Estimates, from a fitted model

For each compound: ML-estimated enthalpy of formation [eV/at.]; ML-estimated rigidity modulus [GPa]; ML-estimated compression modulus [GPa]; ML-estimated Debye temperature θ_D [K]
CoCl3 is -0.87 13.6 23 228
Bi2S1.3Te1.7 is -0.23 19.3 40 173
GdCo0.9Mg0.1O2.968 is -2.65 88 180 459
Ni(AlH4)2 is -0.02 26.4 34 531
NaMoO3 is -2.10 69 140 530
LaPt13 is -0.19 64 230 236
Bi2Se1.01Te1.99 is -0.21 18.7 39 166
NbAl1.09Cu0.91 (P63/mmc) is -0.37 87 160 425